# ML estimates for real and hypothetical materials (not calculations)

Compound & Space group & Method & Electronic permittivity \\
\hline
trigonal AlZrTe$_3$ & P$\bar{3}$1m & ML-hybrid DFT (HSE06) & 10 \\